Calculated results with some random noise added

The Mg_Ga-Si_As pair in zinc-blende GaAs was studied in approximate HSE06, where its energy released by the reaction Mg_Ga(-1) + Si_As(-1) + 2 h⁺ → Mg_Ga–Si_As(0) equals 0.2 eV.
Within approximate HSE06, Mg on Si's site in 4H-SiC is found to have a thermodynamic charge transition level (+1/0) from the valence band of 0.35 eV.
The Hf_La-Sr_La pair in hexagonal La2O3 was studied in approximate HSE06, where its thermodynamic -1/-2 level above the valence band equals 4.77 eV.
Within approximate HSE06, fluorine in place of one oxygen atom next to a vacancy on the oxygen site in bixbyite In2O3 in Ia-3 is found to have a binding energy (Fermi level at mid-gap) of -0.66 eV.
Within approximate HSE06, substitutional magnesium on the aluminum sublattice beside fluorine substituting for oxygen in θ-Al2O3 is found to have a binding energy (positive if they attract) (F_O(+1) + Mg_Al(-1) → F_O–Mg_Al(0)) of 0.88 eV.
A complex of the O monovacancy and the O vacancy at nearest-neighbour separation in α-quartz SiO2 was studied in approximate HSE06 (remark: at or just beyond a band edge in HSE06), where its -1/-2 level relative to the VBM equals 7.95 eV.
C on Si's site next to interstitial O in β-Si3N4 in P63/m was studied in approximate HSE06 (remark: C_Si–O_i(0) can rearrange into a lower defect; C_Si–O_i can rearrange into a lower defect), where its binding energy with pair and constituents neutral equals 1.4 eV.
Within approximate HSE06, the Si_Al substitutional defect and the F_O substitutional defect on neighbouring sites in rhombohedral LaAlO3 (remark: at or just beyond a band edge in HSE06) is found to have a +2/0 level, VBM-referenced of 5.53 eV.
Zn replacing a Si atom beside B in place of one Si atom in silicon was studied in approximate HSE06 (remark: at or just beyond a band edge in HSE06), where its -2/-3 level below the conduction band minimum equals 0.02 eV.
Within approximate r2SCAN, the +3 state of In atom at an interstitial site in ZnO (wurtzite) (remark: r2SCAN's barrier changed by +0.34 eV from the smaller supercell to the larger, so it may not be converged in the cell's size) is found to have a migration barrier (within the (0 0 1) plane) of 1.82 eV.
The Ca interstitial carrying total charge +2 in YOF in R-3m (rhombohedral) was studied in approximate HSE06 (remark: In r2SCAN the search met a form with two or more host atoms on other elements' sites, 2.2 eV under the path's top), where its rate-limiting migration barrier (in all three dimensions) equals 4.06 eV.
Within approximate r2SCAN, interstitial Br in charge state -1 in Ga2O3 (β-phase) (remark: In r2SCAN a form with the displaced host atom further from the guest, or the host further rearranged, lies up to 0.2 eV below the lowest compact form) is found to have a hopping barrier for long-range diffusion (along [0 1 0]) of 1.46 eV.